Output of a DFT surrogate for known or invented materials

Formula & Symmetry & Method & Result \\
\hline
monoclinic Mn$_3$(PO$_4$)$_2$ & P2$_1$/c, monoclinic & ML-r2SCAN+U and HSE06 & ion-clamped dielectric constant 2.88 \\
hexagonal VHSe$_2$ & P6$_3$/mmc, hexagonal & ML-r2SCAN & ion-clamped dielectric constant 13.2 \\
monoclinic Na$_3$Np$_2$PuSe$_6$ & C2/m, monoclinic & ML-r2SCAN and r2SCAN+rVV10 & ion-clamped dielectric constant 6.73 \\
Cu2MgCr4S8 & R-3m & ML-r2SCAN & optical dielectric constant calculated with r2SCAN 10.0 \\